ML estimates for materials that may not exist (not first-principles results):

Lu3SeSb3 (I4_132), paired Sb-on-Se and Se-on-Sb antisites, charge: 0 / ML-r²SCAN / close anti-site pair energy 0.25 eV
EuPd (Pm-3m), Pd and Eu on each other's sites, charge: 0 / ML-r²SCAN / close anti-site pair energy 3.07 eV
CaHfS3 (Pnma), Ca and Hf on each other's sites, charge: 0 / ML-r²SCAN / close anti-site pair energy 1.81 eV
CuMgNaSi (Pmn2_1), paired Mg-on-Cu and Cu-on-Mg antisites, charge: 0 / ML-r²SCAN / close anti-site pair energy 0.92 eV
Y7Si2Te2 (Imm2), Si and Te on each other's sites, charge: 0 / ML-r²SCAN / close anti-site pair energy 0.52 eV
ordered Cd0.25Zn0.75Se (P-43m), paired Cd-on-Zn and Zn-on-Cd antisites, charge: 0 / ML-r²SCAN / close anti-site pair energy -0.08 eV
Ba3MgSi2O8 (Fd-3), Si and Ba on each other's sites, charge: 0 / ML-r²SCAN / close anti-site pair energy 6.84 eV
BiAg2Mg (I422), paired Bi-on-Mg and Mg-on-Bi antisites, charge: 0 / ML-r²SCAN / close anti-site pair energy 1.15 eV
RhGa2Si2 (C2/m), Ga and Si on each other's sites, charge: 0 / ML-r²SCAN / close anti-site pair energy 0.01 eV
WVTi3 (P-1), paired W-on-V and V-on-W antisites, charge: 0 / ML-r²SCAN / close anti-site pair energy -0.05 eV
NbAg3O4 (I-43m), paired Ag-on-Nb and Nb-on-Ag antisites, charge: 0 / ML-r²SCAN / close anti-site pair energy 2.67 eV
VGdB4 (Pmm2), paired B-on-V and V-on-B antisites, charge: 0 / ML-r²SCAN / close anti-site pair energy 5.73 eV